Estimates, from a fitted model

Each compound, then its ML-estimated bulk modulus [gigapascals]
Im-3m Co0.97Ni0.03: 190
monoclinic Tm<sub>2</sub>Co<sub>2</sub>Si<sub>2</sub>C (C2/m, monoclinic): 150
SbCo<sub>2</sub>O<sub>5</sub>: 170
Co<sub>3</sub>CrO<sub>6</sub>: 120
Ba<sub>2</sub>O<sub>3</sub>: 72
NiAg<sub>2</sub>MnS<sub>4</sub>: 59
BiF<sub>4</sub>Na: 54
Ga0.2Al1.8S3: 79
Sc<sub>7</sub>N<sub>8</sub>: 220
Al0.36W0.64B: 300
PH<sub>4</sub>As<sub>4</sub>O<sub>6</sub>I: 19
MoH: 230
Cr<sub>2</sub>GeO<sub>4</sub>: 130
CeErSe<sub>3</sub>: 72
La<sub>2</sub>GeTe<sub>2</sub>SO<sub>9</sub>: 64
Co<sub>2</sub>Os<sub>2</sub>O<sub>7</sub>: 210
Gd<sub>2</sub>SnZnS<sub>6</sub>: 72
Nb<sub>2</sub>IC: 100
Zr<sub>0.52</sub>Ce<sub>0.48</sub>O<sub>2</sub>: 190
YBS3: 65
CoSn<sub>3</sub>: 90
Sr<sub>0.96</sub>Mg<sub>0.04</sub>N<sub>6</sub>: 42
hexagonal ScH<sub>3</sub> (P6<sub>3</sub>/mmc, hexagonal): 90
trigonal Mg<sub>3</sub>Sb<sub>1.4825</sub>P<sub>0.01</sub>Bi<sub>0.4975</sub>Te<sub>0.01</sub> (P-3m1, trigonal): 41